Every entry in this file is a machine-learned estimate of what the listed functional would return, not a calculated or measured result. Some random noise has been added.

ML-HSE06 | tantalum at a site normally held by W next to carbon at a site normally held by W in ML WSe$_{2}$ | binding energy (cost of moving the two defects far apart, all species neutral) | 0.8 eV
The ML-r2SCAN functional places the interfacial work of separation (both surfaces relaxed, impurity retained by the one that binds it more strongly) for Au(111)/C49-structured TiSi$_{2}$(010) with 7.2e14 silicon atoms per square centimetre between film and substrate (remark: not checked against measurements) at 1.60 J m⁻².
Using ML-r2SCAN, we find that the impurity-modified work of separation for an interface holding nitrogen at a dose of 1.2e15 cm^-2 between Re(0001) and WO$_{3}$(010) (remark: not checked against measurements) is 0.05 J m⁻².
[ML-r2SCAN] The relaxed film-substrate work of separation for the Cr(110)-on-Ta$_{2}$C(01$\bar{1}$2) interface carrying a sheet density of 5.9e14 hydrogen atoms per cm² (remark: not checked against measurements) is 3.42 J m⁻².
Within ML-r2SCAN, the segregation energy (best interface site versus semiconductor bulk, negative values favour pile-up) for beryllium on a host lattice site at the plane of contact between RhSi (FeSi type) and SiGe(110) (remark: an idealized interface) comes to -1.2 eV.
This section concerns a substitutional boron atom at the boundary between Ge(110) and a film of PtSi (remark: an idealized interface), whose segregation energy (dopant energy at the best interface site minus that inside the semiconductor) in ML-r2SCAN is about -0.4 eV.
For reference, the ML-HSE06 binding energy (neutral defects, positive = bound) for the Zr-Sc pair (Zr_i–Sc_i) in beta-Si3N4 is 0.21 eV.
Density functional theory with ML-HSE06 puts the pair binding energy (energy released on pairing) for neutral defects for interstitial S next to interstitial Ta in Cu2O (Pn-3m) at 3.1 eV.
When the complex formed by a Ta atom occupying a Si lattice site and a Re atom occupying a Si lattice site in hafnon (HfSiO₄) is treated with ML-HSE06, the E_bind (neutral defects, positive means attraction) is 4.9 eV.
Question: For Ag in an interstitial position neighboring Co on a lattice site (Ag(i)–Co(Si)) in silicon, what is the binding energy for neutral pair from neutral constituents (positive = bound) in ML-HSE06? Answer: 1.65 eV.
For the binding energy of the complex (neutral defects, energy released on pairing) of silver in an interstitial position adjacent to aluminum in an interstitial position ($\mathrm{Ag_{i}}$–$\mathrm{Al_{i}}$) in α-germanium, ML-HSE06 yields about 0.9 eV.
Note that the ML-r2SCAN relaxed adhesion energy (work per area to split the interface, minimized over which surface keeps the impurity) for the CoAl(110)/MoB$_{2}$(01$\bar{1}$2) boundary decorated with oxygen at a dose of 9.3e14 cm^-2 (remark: not checked against measurements) is 1.1 J m⁻².
Property: relaxed separation work; system: CoSi$_{2}$(110) covered first with an amount of sulfur equivalent to 1 ML and then with Bi(0001) (remark: this method has passed no lab check, and failed one on pairs that react); ML-r²SCAN+rVV10 value: 0.6 J m⁻².
The ML-r²SCAN+rVV10 number for the work of separation of the Fe(110)/SrF$_{2}$(111) interface with 0.40 ML of boron (remark: this method failed a lab check: a work of adhesion's change between two substrates) is 0.5 J m⁻².
For a layer of Na(110) on a substrate of C54-structured TiSi$_{2}$(001) with fluorine at a dose of 5.1e14 cm^-2 sandwiched between them (remark: not checked against measurements), we find the ML-r2SCAN relaxed separation work to be 1.0 J m⁻².
The ML-HSE06 number for the interstitial-to-cluster binding energy of diamond cubic Si (Fd-3m) containing an interstitial nickel atom attached to a cluster of two Mg substituted next to a vacancy (remark: all defects neutral) is about 1.8 eV.
Based on ML-r²SCAN+rVV10, the relaxed separation energy per unit area for NiSi$_{2}$(110) covered first with 10.8 atoms of carbon per square nanometre and then with Ga(010) (remark: this method has passed no lab check, and failed one on pairs that react) is estimated at 1.41 J m⁻².
